However they are worded, all statements below give machine-learned estimates of the named method's results, not calculations or measurements. Some random noise has been added.

The segregation energy (dopant energy at the best interface site minus that inside the semiconductor) obtained with ML-predicted r2SCAN for the Cr_i defect at the interface between Tm and SiGe(001) (remark: an idealized interface) is -1.62 eV.
ML-predicted r2SCAN puts the segregation energy per dopant atom for the vanadium interstitial sitting between the LaGa2 film and the Si(001) surface (remark: an idealized interface) at about -1.4 eV.
When one Pt atom in an interstitial position at the interface of Si(111) with an overlayer of Ir2Si (Co2Si type) (remark: an idealized interface) is treated with ML-predicted r2SCAN, the segregation energy (best interface site versus semiconductor bulk, negative values favour pile-up) is -2.20 eV.
Evaluating the interface segregation energy for the Ag interstitial at the Au (fcc)/Ge(001) interface (remark: an idealized interface) with ML-predicted r2SCAN gives -2.28 eV.
The segregation energy (best interface site versus semiconductor bulk, negative values favour pile-up) that ML-predicted r2SCAN assigns to the Ag_i defect where YGe meets Si(001) (remark: an idealized interface) is about -2.0 eV.
Q: What is the ML-predicted r2SCAN best-site segregation energy (interface minus semiconductor interior) for the Ti interstitial at the interface of Sn on Ge(111) (remark: an idealized interface)? A: -2.5 eV.
The ML-predicted r2SCAN prediction for the segregation energy (energy change on moving the dopant from inside the semiconductor to its most stable interface site) of interstitial Ni at the interface that Ge(001) forms with TiCu (remark: an idealized interface) is -3.0 eV.
Here the interface segregation energy for interstitial Cu at the boundary between Ge(111) and a film of TiSi2 (remark: an idealized interface) is given by ML-predicted r2SCAN as -1.7 eV.
In the case of B at an interstitial site at the ScNi2Ga (relaxed from COD 1523490)/Ge(001) interface (remark: an idealized interface), the solute segregation energy (energy with the dopant at its preferred interface site less that with it in the semiconductor) from ML-predicted r2SCAN is about -2.8 eV.
The value we adopt for the ML-predicted r2SCAN segregation energy (negative when the best interface site is more stable than a site inside the semiconductor) of the Cr_i defect at the Y2Au/Ge(001) interface (remark: an idealized interface) is about -1.9 eV.
For a system consisting of Mn at an interstitial site located at the Si(001)/TaB2 (AlB2 type) boundary (remark: an idealized interface), the ML-predicted r2SCAN segregation energy per atom (most stable interface position minus a position inside the semiconductor) is about -3.1 eV.
